Estimated by a model fitted to DFT

According to ML-predicted r2SCAN, O_C with a neighbouring V_C with charge +1 in 3C-SiC has a migration enthalpy of 4.56 eV.